These calculated values have been blurred a little, so none is exact.

With the approximate r²SCAN functional, the segregation energy at the deepest site for Ir alloyed with Be (T = 900 K) works out to -1.26 eV.
Estimated vacancy formation energy for diffusion of the Al_Ru-V_Ru complex in hcp elemental ruthenium (approximate r²SCAN): about 2.76 eV.
Note on the S-doped Cu Σ27(115) grain boundary (open substitutional site, 2× cell): segregation energy per defect with approximate LDA (VASP, on a learned potential's structure, mesh ang: 32) is about -0.8 eV.
When Liᵢ diffusion in zinc-blende indium monophosphide (q=+1) is treated with approximate r²SCAN, the migration barrier (in all three dimensions) is 0.04 eV.
Going by approximate HSE, the transition level below conduction band (0/-1) for a Hf_Y-V_O pair in cubic yttrium sesquioxide (#206) should be 0.0 eV.
The short answer is that the approximate r²SCAN upper bound on the migration barrier (in all three dimensions) for Wᵢ diffusion in zircon-type ZrSiO₄ (q=+2, unpaired electrons: 2) (remark: If the spin changes on the way, to 0 unpaired electrons, the barrier in r2SCAN could be as low as 0.99 eV; If the spin changes on the way, to 0 unpaired electrons, the barrier in HSE06 could be as low as 1.05 eV) is about 3.11 eV.
For reference, the approximate HSE binding energy (positive if they attract) (La_Zr(-1) + W_Hf(-6) → La_Zr–W_Hf(-7)) for a La_Zr-W_Hf pair in monoclinic ordered Hf₀.₅Zr₀.₅O₂ (#7, compositionally ordered alloy) (remark: La_Zr–W_Hf(-7) may not be converged; some electrons of La_Zr–W_Hf(-7) may be the host's own; the host may rearrange around La_Zr–W_Hf(-7); some electrons of W_Hf(-6) may be the host's own; W_Hf(-6) may not be converged; the host may rearrange around W_Hf(-6)) is -0.5 eV.
The table lists the approximate r²SCAN energy relative to the main interface site (as an interstitial, in the interior of Si) for the Cl interstitial at the interface between Ge and the Si(111) substrate (1.95×10¹⁴ cm⁻²) (remark: another sort of site lies lower) as 0.3 eV.
Within the approximate HSE approximation, the binding energy (positive if they attract) (between neutral defects) for an Y_Zr-Y_Zr pair in zircon (ZrSiO₄) takes the value 0.06 eV.
Evaluating the migration barrier (in all three dimensions) for diffusion of the C_O-V_O complex in tetragonal strontium titanium trioxide (q=0) with approximate HSE gives about 2.41 eV.
Modelling B substituting for Si in plane 3 (site 4, 4 Si neighbors) at the a-Co₀.₅₀Si₀.₅₀/Si interface, sample 3 with approximate r²SCAN (VASP, relaxed), one finds that the shift of the electron barrier is 0.51 eV.
